Machine-learning estimates, not calculations

surrogate HSE06 predicts that an interstitial C atom complexed with Cd substituting for In (Cᵢ–Cd_In) in bixbyite indium(III) oxide (Ia3̄, No. 206) has a binding energy (positive if they attract) (Cd_In(-1) + C_i(+2) → Cd_In–C_i(+1)) of 1.48 eV.
estimated HSE06 gives a vacant O site complexed with P substituting for Hf (Va_O–P_Hf) in HZO (Pc, No. 7) (long-range-ordered alloy) (remark: shallow levels aren't counted) a transition level above valence band (+3/+1) of 3.71 eV.
estimated r2SCAN predicts that Cu diffusing interstitially in carbon (Fd3̄m, No. 227) (diamond-cubic, 1- charge state) has a migration barrier of 4.45 eV.
surrogate HSE06 predicts that S substituting for O complexed with C substituting for Zr (S_O–C_Zr) in monoclinic zirconium dioxide (P2₁/c, No. 14) (remark: shallow levels aren't counted) has a transition level below conduction band (-2/-4) of 0.4 eV.
estimated HSE06 predicts that Ba substituting for Zn complexed with Al substituting for Zn (Ba_Zn–Al_Zn) in zincblende zinc selenide has a binding energy (positive if they attract) (Fermi level at the valence band's top) of 0.15 eV.
ML-predicted HSE06 predicts that Si on W's site next to interstitial H in 2H-WSe2 (P63/mmc) has a binding energy (positive if they attract) (between neutral defects) of 1.55 eV.
surrogate HSE06 predicts that Ag on Zn's site next to Sc on Zn's site in InGaZnO4 (P2/m) (an ordered alloy) (remark: shallow levels aren't counted) has a transition level above valence band (+1/0) of 0.62 eV.
ML-estimated HSE06 gives a vacant O site complexed with Te substituting for O (Va_O–Te_O) in hafnia (Pca2₁, No. 29) (remark: shallow levels aren't counted) a transition level above valence band (+2/+1) of 4.13 eV.
ML-predicted HSE06 predicts that interstitial Cr next to interstitial N in zinc-blende GaP (F-43m) (remark: shallow levels aren't counted) has a transition level above valence band (+1/0) of 0.94 eV.
ML-estimated HSE06 gives an interstitial H atom complexed with Te substituting for Sb (Hᵢ–Te_Sb) in gallium antimonide-I a binding energy (positive if they attract) (Te_Sb(+1) + H_i(-1) → Te_Sb–H_i(0)) of 0.69 eV.
ML-predicted HSE06 gives an interstitial N atom complexed with Ca substituting for Ga (Nᵢ–Ca_Ga) in zincblende gallium arsenide a binding energy (positive if they attract) (Ca_Ga(-1) + N_i(+1) → Ca_Ga–N_i(0)) of 0.76 eV.
surrogate HSE06 predicts that an interstitial Cr atom complexed with an interstitial Be atom (Crᵢ–Beᵢ) in 4H-silicon carbide has a binding energy (positive if they attract) (Be_i(+2) + Cr_i(+2) → Be_i–Cr_i(+4)) of -1.32 eV.
ML-HSE06 predicts that an interstitial Cu atom complexed with Lu substituting for Si (Cuᵢ–Lu_Si) in zincblende SiGe (long-range-ordered alloy) (remark: shallow levels aren't counted) has a transition level above valence band (+1/0) of 0.02 eV.
ML-predicted HSE06 gives an interstitial N atom complexed with Sr substituting for Si (Nᵢ–Sr_Si) in quartz (silica) (P3₂21, No. 154) (remark: shallow levels aren't counted) a transition level above valence band (-2/-3) of 5.88 eV.
surrogate HSE06 gives Zn substituting for Al complexed with As substituting for Al (Zn_Al–As_Al) in rhombohedral perovskite LAO a binding energy (positive if they attract) (As_Al(-2) + Zn_Al(-1) → As_Al–Zn_Al(-3)) of -0.16 eV.
ML-HSE06 gives Ti substituting for Ga complexed with Mn substituting for Ga (Ti_Ga–Mn_Ga) in wurtzite gallium nitride (P6₃mc, No. 186) a binding energy (positive if they attract) (Mn_Ga(0) + Ti_Ga(+1) → Mn_Ga–Ti_Ga(+1)) of 0.2 eV.
ML-estimated HSE06 gives N on O's site next to Sr on Zn's site in wurtzite ZnO (P63mc) (remark: shallow levels aren't counted) a transition level below conduction band (+4/+3) of 2.48 eV.
ML-HSE06 predicts that Al on Ti's site next to Zn on Ti's site in tetragonal SrTiO3 (I4/mcm) has a binding energy (positive if they attract) (Fermi level at mid-gap) of -0.11 eV.
ML-HSE06 predicts that W migration by the interstitial mechanism in Si2N2O (Cmc21) (orthorhombic, charge 0) has a migration barrier of 0.92 eV.
ML-HSE06 gives Cd substituting for Sn complexed with As substituting for O (Cd_Sn–As_O) in α-tin monoxide a binding energy (positive if they attract) (As_O(-1) + Cd_Sn(0) → As_O–Cd_Sn(-1)) of 0.22 eV.
surrogate HSE06 predicts that Li substituting for Ge complexed with Be substituting for Ge (Li_Ge–Be_Ge) in rutile germania (P4₂/mnm, No. 136) has a binding energy (positive if they attract) (Fermi level at the valence band's top) of 1.4 eV.
ML-estimated HSE06 predicts that W substituting for B complexed with As substituting for B (W_B–As_B) in c-boron nitride has a binding energy (positive if they attract) (Fermi level at the valence band's top) of -3.43 eV.
ML-HSE06 predicts that Re substituting for Zn complexed with Ga substituting for S (Re_Zn–Ga_S) in zincblende zinc sulphide (F4̄3m, No. 216) (remark: shallow levels aren't counted) has a transition level above valence band (+1/0) of 1.41 eV.
ML-estimated HSE06 predicts that Mo on Ca's site next to interstitial C in CaF2 (Fm-3m) (remark: shallow levels aren't counted) has a transition level above valence band (+3/+2) of 2.99 eV.
ML-estimated HSE06 gives Zn substituting for Sn complexed with B substituting for Sn (Zn_Sn–B_Sn) in rutile tin dioxide (P4₂/mnm, No. 136) a binding energy (positive if they attract) (B_Sn(-1) + Zn_Sn(-1) → B_Sn–Zn_Sn(-2)) of 0.42 eV.
ML-r2SCAN predicts that As migration by the vacancy mechanism in Al2O3 (C2/m) (θ-phase, on Al's site, paired with a vacancy of Al, charge -3) has a migration barrier of 2.92 eV.
ML-estimated HSE06 gives Ga diffusing interstitially in silicon nitride (P6₃/m, No. 176) (β-phase, 1- charge state) a migration barrier of 0.2 eV.
ML-HSE06 predicts that an interstitial F atom complexed with Al substituting for B (Fᵢ–Al_B) in cubic boron arsenide has a binding energy (positive if they attract) (Al_B(0) + F_i(-1) → Al_B–F_i(-1)) of 0.36 eV.
surrogate HSE06 predicts that Ta substituting for Al complexed with Nb substituting for Al (Ta_Al–Nb_Al) in wurtzite aluminum nitride (remark: shallow levels aren't counted) has a transition level above valence band (+1/0) of 4.16 eV.
surrogate HSE06 predicts that N substituting for O complexed with Li substituting for La (N_O–Li_La) in hexagonal lanthana has a binding energy (positive if they attract) (Li_La(-2) + N_O(+4) → Li_La–N_O(+2)) of 2.62 eV.
ML-predicted HSE06 gives Ta substituting for Ti complexed with C substituting for O (Ta_Ti–C_O) in rutile titanium dioxide (P4₂/mnm, No. 136) (remark: shallow levels aren't counted) a transition level below conduction band (+7/+5) of 1.34 eV.
estimated r2SCAN gives vacancy-assisted diffusion of substitutional Mo on Si sites in nickel monosilicide (Pnma, No. 62) (orthorhombic) a migration barrier of 1.75 eV.